Estimates from a network trained on simulations for materials that may not exist (not simulated directly):

At the ML-r²SCAN shifted to the HSE06 gap level, Ga$_{2}$SiO$_{5}$ in P6$_{3}$/mmc, hexagonal shows a Abbe number of 60.0.
At the ML-r²SCAN+U shifted to the HSE06 gap level, Ca(VO)$_{2}$(AsO$_{4}$)$_{2}$ in Cc, monoclinic shows a Abbe number of 24.5.
At the ML-r²SCAN+rVV10 shifted to the HSE06 gap level, K2Tl3Br5 in C2/m shows a Abbe number of 15.2.
According to ML-r²SCAN shifted to the HSE06 gap, SrZnSi$_{4}$O$_{10}$ in P4/ncc, tetragonal has a Abbe number of 72.
According to ML-r²SCAN shifted to the HSE06 gap, Gd3BeAlS7 in P63 has a Abbe number of 14.1.
At the ML-r²SCAN+rVV10 shifted to the HSE06 gap level, C$_{2}$H$_{8}$N$_{4}$O$_{4}$S in P$\bar{1}$, triclinic shows a Abbe number of 43.9.
At the ML-r²SCAN+rVV10 shifted to the HSE06 gap level, CH$_{4}$Co$_{2}$O$_{7}$P$_{2}$ in C2/c, monoclinic shows a Abbe number of 64.
According to ML-r²SCAN+U shifted to the HSE06 gap, KFe$_{11}$O$_{17}$ in P6$_{3}$/mmc, hexagonal has a Abbe number of 12.1.
At the ML-r²SCAN+rVV10 shifted to the HSE06 gap level, Ta$_{3}$TeBr$_{4}$Cl$_{3}$ in P2$_{1}$/c, monoclinic shows a Abbe number of 7.9.
At the ML-r²SCAN+U shifted to the HSE06 gap level, Cs2UF6 in Fm-3m shows a Abbe number of 71.
According to ML-r²SCAN shifted to the HSE06 gap, Ca$_{9}$Zr$_{2}$PdS$_{3}$O$_{24}$ in P4$_{1}$, tetragonal has a Abbe number of 36.4.
At the ML-r²SCAN+rVV10 shifted to the HSE06 gap level, BeH$_{4}$C$_{3}$N$_{2}$F$_{3}$ in C2, monoclinic shows a Abbe number of 33.2.
According to ML-r²SCAN shifted to the HSE06 gap, Rb$_{6}$CaO$_{4}$ in P6$_{3}$mc, hexagonal has a Abbe number of 15.9.
According to ML-r²SCAN shifted to the HSE06 gap, potassium perbromate in Pnma, orthorhombic has a Abbe number of 50.2.
According to ML-r²SCAN+rVV10 shifted to the HSE06 gap, C$_{13}$H$_{10}$N$_{2}$O$_{4}$ in P$\bar{1}$, triclinic has a Abbe number of 12.6.
At the ML-r²SCAN+rVV10 shifted to the HSE06 gap level, MgSb2F12 in P-1 shows a Abbe number of 82.
At the ML-r²SCAN+U shifted to the HSE06 gap level, Ba$_{4}$Ti$_{2}$O$_{7}$(O$_{2}$) in P4/mmm, tetragonal shows a Abbe number of 28.4.
According to ML-r²SCAN shifted to the HSE06 gap, Sr$_{2}$Ac$_{4}$O$_{5}$S$_{3}$ in C2/c, monoclinic has a Abbe number of 25.0.
According to ML-r²SCAN shifted to the HSE06 gap, K$_{2}$V(PO$_{4}$)$_{2}$ in C2/m, monoclinic has a Abbe number of 35.5.
At the ML-r²SCAN shifted to the HSE06 gap level, Ho$_{2}$WO$_{6}$ in P4$_{2}$/mnm, tetragonal shows a Abbe number of 25.8.
According to ML-r²SCAN+rVV10 shifted to the HSE06 gap, C$_{11}$H$_{18}$F$_{3}$NO$_{3}$ in P2$_{1}$/m, monoclinic has a Abbe number of 55.7.
According to ML-r²SCAN+rVV10 shifted to the HSE06 gap, K$_{2}$NaRhBr$_{6}$ in C2, monoclinic has a Abbe number of 13.0.
According to ML-r²SCAN shifted to the HSE06 gap, Cs$_{2}$Na$_{13}$EuHg$_{2}$H$_{6}$F$_{16}$ in Fm$\bar{3}$m, cubic has a Abbe number of 47.4.
At the ML-r²SCAN+rVV10 shifted to the HSE06 gap level, Cl$_{3}$ZrBr$_{3}$ in P2$_{1}$/m, monoclinic shows a Abbe number of 14.1.